{"compound": "tetragonal Rb₄PuO₅", "space_group": "I4, No. 79", "system": "(110)-oriented surface", "method": "ML-r²SCAN", "surface energy [J/m²]": 0.34}
{"compound": "monoclinic C₁₈H₁₆Br₂N₄", "space_group": "P2₁/c, No. 14", "system": "(10-1)-oriented surface", "method": "ML-r2SCAN+rVV10", "surface energy [J/m²]": 0.12}
{"compound": "Gd2SiCl2", "space_group": "R-3m", "system": "(0001) surface", "method": "ML-r2SCAN+D4", "surface energy [J/m²]": 0.08}
{"compound": "Ti6CoSi", "space_group": "Pm-3", "system": "(211) surface", "method": "ML-PBEsol", "surface energy [J/m²]": 2.11}
{"compound": "tetragonal InAl₄Sb₅", "space_group": "I-4, No. 82", "system": "(102)-oriented surface", "method": "ML-r²SCAN", "surface energy [J/m²]": 0.60}
{"compound": "monoclinic ZnBa₂Se₃", "space_group": "Cc, No. 9", "system": "(101)-oriented surface", "method": "ML-r²SCAN", "surface energy [J/m²]": 0.42}
{"compound": "orthorhombic Be₄H₇Cl", "space_group": "Pmn2₁, No. 31", "system": "(010)-oriented surface", "method": "ML-r2SCAN+D4", "surface energy [J/m²]": 0.19}
{"compound": "orthorhombic La₃SiN", "space_group": "Pnma, No. 62", "system": "(100)-oriented surface", "method": "ML-r²SCAN", "surface energy [J/m²]": 0.82}
{"compound": "orthorhombic Ag₂PdSe₃", "space_group": "Pnma, No. 62", "system": "(010)-oriented surface", "method": "ML-r2SCAN+rVV10", "surface energy [J/m²]": 0.54}
{"compound": "GeI2", "space_group": "P-3m1", "system": "(0001) surface", "method": "ML-r2SCAN+rVV10", "surface energy [J/m²]": 0.12}
{"compound": "monoclinic W₄Ni₅", "space_group": "Pm, No. 6", "system": "(001)-oriented surface", "method": "ML-r²SCAN", "surface energy [J/m²]": 2.74}
{"compound": "LaPdPt", "space_group": "Imma", "system": "(011) surface", "method": "ML-r²SCAN", "surface energy [J/m²]": 1.24}